{"formula": "Si14Ge3H14I2N14", "sg": "P1", "xc": "ML-r²SCAN+rVV10", "energy spacing of the two uppermost valence bands [eV]": 0.501}